Q: What does ML-r2SCAN meta-GGA give for orthorhombic Al$_4$Mg$_{28}$Nb$_2$Zr$_3$ (space group No. 38)?
A: The C$_{13}$ is 30 GPa.

Q: What does ML-r2SCAN meta-GGA give for orthorhombic ordered Ba$_{0.5}$Sr$_{0.5}$Zn (space group No. 26)?
A: The C$_{13}$ is 18 GPa.

Q: What does ML-r2SCAN meta-GGA give for monoclinic Fe$_3$Hf$_4$Se$_3$Zr$_4$ (space group No. 8)?
A: The C$_{13}$ is 72 GPa.

Q: What does ML-r2SCAN meta-GGA give for orthorhombic AgPd$_5$W$_6$ (space group No. 71)?
A: The C$_{13}$ is 178 GPa.

Q: What does ML-r2SCAN meta-GGA give for monoclinic K$_2$O$_4$Zn$_3$ (space group No. 15)?
A: The C$_{13}$ is 49 GPa.

Task: estimate the ML-r2SCAN meta-GGA result for YNi9Co3 (space group C2/m).
Answer: C$_{13}$ 113 GPa

Q: What does ML-r2SCAN meta-GGA give for tetragonal AgBGaPd$_2$ (space group No. 107)?
A: The C$_{13}$ is 112 GPa.

Q: What does ML-r2SCAN meta-GGA give for orthorhombic GaRuTa (space group No. 62)?
A: The C$_{13}$ is 144 GPa.

Q: What does ML-r2SCAN+rVV10 give for hexagonal Bi$_3$Nd$_5$ (space group No. 193)?
A: The C$_{13}$ is 30 GPa.

Q: What does ML-r2SCAN meta-GGA give for VGa2Zn (space group I-4m2)?
A: The C$_{13}$ is 63 GPa.

Q: What does ML-r2SCAN meta-GGA give for Mo2Ga7Au (space group P-4m2)?
A: The C$_{13}$ is 81 GPa.

Q: What does ML-r2SCAN meta-GGA give for hexagonal Mg$_2$PdPt (space group No. 194)?
A: The C$_{13}$ is 68 GPa.

Task: estimate the ML-r2SCAN+U result for monoclinic As$_2$CsO$_7$Si (space group No. 14).
Answer: C$_{13}$ 21 GPa

Q: What does ML-r2SCAN+rVV10 give for monoclinic Ga$_3$Te$_4$ (space group No. 12)?
A: The C$_{13}$ is 11 GPa.

Task: estimate the ML-r2SCAN meta-GGA result for trigonal AlIrO$_6$Sr (space group No. 149).
Answer: C$_{13}$ 62 GPa

Q: What does ML-r2SCAN meta-GGA give for monoclinic In$_3$IrNb$_2$Pd$_5$Rh (space group No. 6)?
A: The C$_{13}$ is 140 GPa.

Task: estimate the ML-r2SCAN meta-GGA result for orthorhombic Al$_6$CuRu$_5$ (space group No. 65).
Answer: C$_{13}$ 137 GPa

Q: What does ML-r2SCAN meta-GGA give for tetragonal RhRuSi$_2$Y (space group No. 119)?
A: The C$_{13}$ is 96 GPa.

Task: estimate the ML-r2SCAN+U result for monoclinic C$_4$Ca$_4$S$_{11}$ (space group No. 6).
Answer: C$_{13}$ 21 GPa

Task: estimate the ML-r2SCAN+U and HSE06 result for tetragonal O$_2$Sc$_2$Se (space group No. 139).
Answer: C$_{13}$ 52 GPa

Task: estimate the ML-r2SCAN meta-GGA result for trigonal Ga$_3$La$_2$Ru$_6$Zn$_8$ (space group No. 162).
Answer: C$_{13}$ 79 GPa

Q: What does ML-r2SCAN meta-GGA give for Ni7Zn4Rh (space group C2/m)?
A: The C$_{13}$ is 127 GPa.

Q: What does ML-r2SCAN meta-GGA give for trigonal Cu$_2$HfSrTi$_2$ (space group No. 164)?
A: The C$_{13}$ is 38 GPa.

Task: estimate the ML-r2SCAN meta-GGA result for Ca3La2Ta2Ga5Pt4 (space group Cm).
Answer: C$_{13}$ 60 GPa